Approximate values from a learned model for materials that may not exist (not calculations)

RbMnO4 in P21/c by ML-r2SCAN+rVV10 → effective hole mass 11.7 m_e
amorphous Ge0.56Sc0.44O1.78 by ML-r2SCAN (remark: a learned potential made the glass) → energy of formation (E_form) -2.70 eV per atom
CaZnBiAu2 in R-3m, #166, (0001) facet by ML-r2SCAN → adsorption energy E_ads of H at the r2SCAN level 0.21 eV
Co3Sr2S2 in Pmmn, #59 by ML-r2SCAN → modulus of rigidity 36.6 GPa
Sn3Mo in contact with Al2O3 by ML-r2SCAN (remark: a learned potential made the glass) → unrelaxed work of separation 0.40 J/m2
Sc4ZrIn5 in P4/mmm, #123 by ML-r2SCAN → K0 76 GPa
Cs18K14TiGe7O32 in P-1 by ML-r2SCAN → predicted band gap 3.05 eV
In in I4/mmm, dilute Hf solute by ML-r2SCAN → solution enthalpy referenced to the pure solute element 0.12 eV
largely disordered SnMo in contact with HfSiO4 by ML-r2SCAN (remark: a learned potential made the glass; this method failed a lab check) → effective work function of the metal on the dielectric 4.44 eV
ScPd3 (100)/CaCO3 (21-34) interface by ML-r2SCAN+rVV10 (remark: this method failed a lab check) → work of separation 0.96 J/m2
CuS on top of AlGaN2 (000-1) by ML-r2SCAN → interface energy per unit area 1.67 J/m2
AlF3 (10-14)/NiSb (10-11) interface by ML-r2SCAN+rVV10 (remark: this method failed a lab check) → work of separation 0.73 J/m2
hcp Er, (10-11) facet by ML-r2SCAN → surface energy per unit area 1.14 J/m2
Nd2Np3SnSe6Br8 in P-3m1, #164 by ML-r2SCAN+rVV10 → average LTC at 300 K excluding isotope scattering, from r2SCAN Boltzmann transport calculations 1.09 W m⁻¹ K⁻¹
Ta3Al on amorphous HfSiO4 by ML-r2SCAN (remark: a learned potential made the glass; this method failed a lab check) → effective work function of the metal on the dielectric 4.06 eV
BaTa2Se4 in Pmm2, #25 by ML-r2SCAN+rVV10 → predicted band gap 0.50 eV